Surrogate-model predictions

At the surrogate r2SCAN+rVV10 level, a cubic Ca (111)/orthorhombic BaCu₂S₂ (100) stack (remark: this method failed a lab check: work of separation) shows a work of separation of 1.95 J/m².
According to surrogate r2SCAN+rVV10, an orthorhombic YF₃ (010)/cubic BaSe (100) stack has a work of separation of 0.33 J/m².